Estimates, from a fitted model

For each compound: ML-estimated second-order elastic constant C12 [GPa]; ML-estimated total thermal conductivity [W/(m K)]
Zn0.74Fe0.162Co0.018Mg0.08Al2O4: 170 7.7
La1.79Sr0.21CoO4: 100 2.1
Eu2Au5F21: 21 1.3
Pt0.92Pb0.08: 200 26
TmW: 80 21
BaTi0.58Sn0.42O3: 100 4.1
InAuS2: 38 3.5
La1.95Sr0.05CuO4: 100 3.6
ZnP: 48 3.1
YAu2Ge2C: 100 10
Ga2.1Pt1.9: 140 17
La0.9Pt0.1: 25 3.9
PbMg0.75Nb0.25O3: 80 1.9
BaMnAl: 9 2.0
Na0.5Li0.5: 7.8 90
Lu12Fe2.04Pb2.96: 41 1.2
AlSbSe4: 5.6 1.4
zirconium monogermanide (ZrGe): 90 16
Ca2Hf3Ga4Se14: 25 0.9
Ru0.17Pt3.83: 240 47
CeMgZnO4: 100 3.7
Ti0.34V0.66: 110 16
cesium hexabromoselenate(IV) (Cs2SeBr6): 10 0.50
Cu2NiCl6: 20 1.8
Pb3MgTa2O9: 80 1.5
CrPSe4 [I-4]: 30 3.0
In2O2.76Ge0.24: 100 4.0
Rb1.98K0.02Te: 8 1.6
La1.9Nd0.1O3: 100 2.4
Sb6TeMo3: 74 3.7
phosphorus mononitride (PN) [Fm-3m]: 42 58